Estimates, from a fitted model

Columns: ML-estimated Debye temperature [K]; ML-estimated point of fusion [K]; ML-estimated highest optical phonon frequency [cm⁻¹]
Al8Mn4N3: 550 1500 577
ZrTiMoPtSe: 290 1800 298
B2BaC: 440 2100 1397
Ca3GaP3: 380 1600 359
Tl3Y5: 200 1600 156
Sn0.4In0.6Te: 170 860 140
HfCu2Ge2: 310 1400 287
Cs2S2Zn: 160 1100 327
BGe2Nb5: 460 2500 512
Hf0.68Zr0.32: 240 2200 140
As3NaOs: 240 1100 292
Zr3Sb2: 260 2100 254
GeRuY: 320 1900 253
AgSe3SmSr: 220 1500 179
Pt2SnZr: 190 1900 168
Na0.96Rh0.48Ti1.52O4: 540 1500 800
Fm-3m KI0.8Br0.2: 140 950 117
Ge2Rh8Te3: 250 1400 284
P2Tl: 190 820 467
Hf0.83Ta0.17: 190 2200 150
Fe2.15Ir5Ge1.9Sb0.1: 270 1600 267
Ga0.1Fe0.9: 400 1500 314
Bi2CoLi2Pt2: 180 1000 351
Co2OPd4: 280 1400 351